Neural-network predictions for possibly hypothetical materials (not calculations):

KB4CN3 (Pmm2), point defect H_i / an ML model of the study of a defect (r2SCAN, against HSE06's band edges) (remark: further charges may be stable) / defect's formation energy in mid-gap, under the growth that favours it: 1.39 eV
CsGe (C2/c), point defect Mg_Ge / ML-HSE06 (remark: further charges may be stable) / transition level above valence band (+1/0): 0.41 eV
NiMnV4O12 (C2) / ML-r2SCAN+U / predicted band gap: 1.82 eV
Na2MgSbI (P4/nmm), point defect H_i / an ML model of the study of a defect (r2SCAN, against HSE06's band edges) (remark: further charges may be stable) / defect's formation energy in mid-gap, under the growth that favours it: 1.63 eV
CaHfSnO5 (P63), interstitial Hf, in the growth that favours it most / ML-r2SCAN with HSE06 band edges (remark: further charges may be stable) / formation energy with Fermi level in mid gap: 1.33 eV
Hf0.5Ge0.2Si0.16Nb0.14O2.07 glass / ML-r2SCAN+rVV10 (remark: a learned potential made the glass) / formation energy: -3.06 eV/atom
Sr2La8ZnNi3Ge18 (Cm) / ML-r2SCAN / plasma frequency: 2.30 eV
InGaP2(001) contacted by Ti2Ga3 / ML-r2SCAN with HSE06 band edges (remark: this method failed a lab check) / electron barrier: 0.75 eV
SrCdNbN3 (Cc) / ML-HSE06 / electronic permittivity: 5.64
BaPd4Si2 (I4/mcm), (102) face / an ML model of the study of adsorption in HSE06 (starting from r2SCAN+rVV10's structures) / adsorption energy of CO by HSE06: -1.23 eV
ordered In0.125Ga0.875As (F-43m), point defect C_As / ML-r2SCAN with HSE06 band edges (remark: further charges may be stable) / transition level above valence band (0/-1): 0.03 eV
FrCsAg2Sb2S3O3 (Cm) / ML-r2SCAN+rVV10 / formation energy: -0.98 eV/atom